Approximate values from a learned model for materials that may not exist (not simulated directly).

ML-DFT-r2SCAN predicts that amorphous Si31Sb13S56 (remark: a learned potential made the glass) has an ε(0) of 6.96.

ML-DFT-r2SCAN predicts that NpBiNa₂O₆ (P2₁/c, monoclinic) has a G-modulus of 40.2 GPa.

ML-HSE06 + SOC gives the Si₁₋ₓGeₓ (x = 0.84375)/Ge heterojunction, strained to Al₀.₇₅Ga₀.₂₅As (001) (remark: this method failed a lab check) a barrier height for holes going from the first layer to the second layer of -0.13 eV.

ML-r2SCAN, quasi-harmonic to first order predicts that Al₂Y₂Ca₆Si₇ (Cm, monoclinic) has an αV/3 at 300 K (r2SCAN) of 12.5 ppm/K.

ML-r2SCAN and r2SCAN+rVV10 predicts that Ga₂S₅ (Cmc2₁, orthorhombic) has a high-frequency dielectric constant of 5.91.

ML-r2SCAN+U predicts that CuIn₂F₆ (P1̄, triclinic) (for T = 300 K) has an isotope-pure lattice thermal conductivity (LTC) of 2.19 W/mK.

ML-DFT-r2SCAN gives crystalline Mo₃Ni/a-SiO₂ (remark: a learned potential made the glass) a work of separation W_sep without relaxation of 1.56 J m⁻².

ML-DFT-r2SCAN predicts that Ca₁₀K₃Si₂₄As₉P₈ (P1̄, triclinic) has a high-frequency dielectric constant of 9.6.